Source of all values: a machine-learned model estimating the named method's output, not calculations or measurements. Some random noise has been added.

The table lists the estimated HSE06 neutral-pair binding energy for a single Cr interstitial next to Cu substituting for Ca in CaF2 as about 7.6 eV.
System: interstitial Hf paired with a substitutional vanadium atom at nearest-neighbour distance in C (remark: all defects neutral); functional: estimated HSE06; defect-defect binding energy: 5.5 eV.
Next is P on the O sublattice in the first coordination shell of the Mn_i defect in monoclinic ZrO2 (remark: all defects neutral), where estimated HSE06 puts the pairwise binding energy at 3.1 eV.
The estimated HSE06 result for the pair dissociation energy (energy needed to split the neutral pair into isolated neutral defects) of the O interstitial and N on the As sublattice in adjacent positions in the InGaAs2 (P-4m2) lattice is 0.61 eV.
Here the defect-defect binding energy for the nearest-neighbour configuration of Fe substituting for W and an added Li atom on top of the layer in monolayer WSe2 (remark: all defects neutral) is given by estimated HSE06 as about 1.4 eV.
Our estimated HSE06 estimate of the binding energy (energy released when two neutral defects form a neutral pair) for the Mg_Si substitutional defect adjacent to a single Sb atom replacing C in SiC (P63mc) is about 3.00 eV.
Estimated HSE06 puts the binding energy (energy released when two neutral defects form a neutral pair) for the 1NN complex of Mo occupying one Hf site with Re substituting for Hf in polar orthorhombic HfO2 at 0.3 eV.
According to estimated HSE06, the defect binding energy (pair and separate parts all uncharged, positive means bound) for B at an interstitial site as a nearest neighbour of Ni at an interstitial site in AlAs equals 1.9 eV.
For one Cl atom in an interstitial position immediately neighbouring an extra Cl atom between lattice sites in Sc2O3, the defect-pair binding energy (all species neutral, positive for attraction) at the estimated HSE06 level of theory is about 0.4 eV.
Result for a complex of an extra Nb atom between lattice sites and the Cr-on-Zn substitution at nearest-neighbour separation in zinc-blende ZnS (remark: all defects neutral), estimated HSE06 level, pairwise binding energy: 2.78 eV.
The predicted binding energy (neutral pair relative to its separate neutral parts, positive if bound) for the nearest-neighbour pair of a single Cd atom replacing Si and an extra C atom between lattice sites in α-quartz SiO2, using estimated HSE06, is about 4.1 eV.
If estimated HSE06 is used for a single Na interstitial and a single Co interstitial in adjacent positions in the ZnTe (F-43m) lattice (remark: all defects neutral), the resulting pair binding energy is 1.26 eV.
Estimated HSE06 binding energy (neutral pair relative to its separate neutral parts, positive if bound) for Sr at a site normally held by Sn and Fe at a site normally held by Sn on neighbouring sites in SnO (P4/nmm): 0.17 eV.
Next is GaN containing B substituting for Ga and the Ru-on-Ga substitution as nearest neighbours (remark: all defects neutral), where estimated HSE06 puts the pair binding energy at 0.4 eV.
